At the ML-r2SCAN+rVV10 level, ordered GdCBr0.5Cl0.5 (space group #8) shows a heat of formation of -1.41 eV atom⁻¹.
At the ML-DD-RSH-CAM level, Na replacing Ca in CaH2P2O7 (space group #15) (remark: further charges may be stable) shows a transition level ε(+/0) measured from the VBM of 1.60 eV.
According to ML-r2SCAN, MgSi3Ni3GeO12 (space group Immm) has a hole eff. mass of 5.8 m₀.
According to ML-HSE06, Nb8B8O31S (space group Cm) has a predicted VBM–CBM gap of 2.57 eV.
At the ML-r2SCAN+rVV10 level, KCl(110) [Fm-3m]/Ga2O3(01-12) [R-3c] (remark: this method failed a lab check) shows a separation work of 0.53 J/m².
At the ML-r2SCAN+rVV10 with HSE06 band edges level, the NiSi2(111)/1L-ZrS2 contact (remark: this method failed a lab check) shows an n-type barrier height of 0.41 eV.
At the ML-r2SCAN+rVV10 level, LaSc4Bi5Te4(22-1) surface (space group #10) shows a WF of 4.22 eV.
At the ML-r2SCAN level, Ti4MnIr (space group #123) shows a K0 of 141 GPa.
At the ML-r2SCAN level, amorphous SiO2/HfO2 with an oxide layer of 50% Mo and 50% Ra (remark: a learned potential made the glass; this method failed a lab check; the HfO2 is largely crystalline) shows a threshold-voltage change (ΔVTH) of -0.851 V.
According to ML-r2SCAN+rVV10 with HSE06 band edges, P4/nmm PrSF(001) on P3221 SiO2(10-10) (remark: 4f levels left out) has a valence-band offset (film minus the substrate) of 2.20 eV.
According to ML-r2SCAN+rVV10 with HSE06 band edges, YPt3(100) [Pm-3m] on top of Cu2HgSiTe4(001) [I-42m] (remark: this method failed a lab check) has an n-type barrier height of 0.37 eV.
At the ML-HSE06 + SOC level, AlAs0.5P0.5/AlAs0.8125P0.1875 on GaP(001) (remark: this method failed a lab check) shows a valence-band offset (first layer minus the second layer) of -0.21 eV.